Learned estimates of DFT results (not simulated directly):

Calculations on VNi2 deposited on GaP(001) with ML-r²SCAN with HSE06 band edges (remark: this method failed a lab check) yield an electron barrier of 1.21 eV.
Calculations on PtSn4 deposited on Si(110) with ML-r²SCAN with HSE06 band edges (remark: this method failed a lab check) yield an electron barrier of 0.70 eV.
Calculations on Ti3Au on GaN(000-1) with ML-r²SCAN with HSE06 band edges (remark: this method failed a lab check) yield an electron barrier of 0.64 eV.
Calculations on Zr5Si3 deposited on GaN(10-10) with ML-r²SCAN with HSE06 band edges (remark: this method failed a lab check) yield an electron barrier of 0.80 eV.